Pt4Cu5 (I4/mmm) by ML-r²SCAN+rVV10 → G 68 GPa